Q: What does ML-DD-RSH-CAM give for Li on Ca's site in Ca4SiN4 in P21/c (remark: further charges may be stable)?
A: The (0/-) thermodynamic transition level above the valence band edge is 1.03 eV.

Task: estimate the ML-r²SCAN with HSE06's shift result for glassy Al$_{18.3}$B$_{11.6}$Si$_{11.6}$O$_{39.2}$N$_{19.3}$ (remark: a learned potential made the glass; this method failed a lab check).
Answer: predicted Tauc-plot optical bandgap 5.34 eV

Task: estimate the ML-r²SCAN result for Ra$_3$LaPd$_4$ in C2/m, No. 12.
Answer: plasma frequency 2.86 eV

Q: What does ML-PBEsol + SOC give for A15 Nb$_3$Bi?
A: The bulk resistivity at room temperature is 81 μΩ-cm.

Q: What does ML-r²SCAN give for SbAs$_7$S$_6$ in Pm, No. 6?
A: The effective mass of electrons is 0.86 m_0.

Q: What does ML-r²SCAN with HSE06's shift give for amorphous Hf47V31Si11Ta11 oxide (remark: a learned potential made the glass; this method failed a lab check)?
A: The predicted Tauc-plot optical bandgap is 4.14 eV.

Q: What does ML-r²SCAN with HSE06's shift give for glassy Zn-W-Ge-In-O (cation ratio Zn:W:Ge:In = 36:30:23:11) (remark: a learned potential made the glass; this method failed a lab check)?
A: The predicted Tauc-plot optical bandgap is 4.13 eV.

Task: estimate the ML-r²SCAN+rVV10 result for glassy Y-Ta-Zr-O (cation ratio Y:Ta:Zr = 45:36:19) (remark: a learned potential made the glass).
Answer: density 6.55 g cm⁻³

Q: What does ML-r²SCAN give for MgB$_2$O$_4$ (magnesium metaborate) in R-3, No. 148?
A: The effective mass of a hole (m*$_h$) is 5.8 m_0.

Q: What does ML-r²SCAN give for a largely disordered W$_3$La/Al$_2$O$_3$ gate stack (remark: a learned potential made the glass)?
A: The work of separation W$_{sep}$ without relaxation is 3.42 J/m2.

Task: estimate the ML-r²SCAN result for Zr$_2$Nb$_3$V$_{16}$W$_3$ in C2, No. 5.
Answer: formation enthalpy 0.01 eV atom⁻¹

Q: What does ML-HSE06 give for RbBeAs in P6$_3$/mmc, No. 194?
A: The high-frequency dielectric constant is 6.28.

Q: What does ML-r²SCAN give for Cu$_4$SnGe$_2$P$_3$Pd$_2$ in Pmm2, No. 25?
A: The plasma frequency is 4.78 eV.

Task: estimate the ML-HSE06 + SOC result for the In$_{0.9375}$Ga$_{0.0625}$As$_{0.8125}$Sb$_{0.1875}$/GaSb$_{0.9375}$As$_{0.0625}$ heterojunction (substrate: GaAs$_{0.0625}$Sb$_{0.9375}$(001)) (remark: this method failed a lab check).
Answer: barrier height for holes going from the first layer to the second layer -0.34 eV

Task: estimate the ML-r²SCAN result for a (120) slab of Bi$_3$Ta$_{12}$O$_{32}$(PO$_4$) in Cm, No. 8.
Answer: specific surface energy 0.99 J/m2

Task: estimate the ML-r²SCAN result for Sr$_6$Y$_3$In$_2$Ru in P4/mmm, No. 123.
Answer: predicted electronic band gap 0.00 eV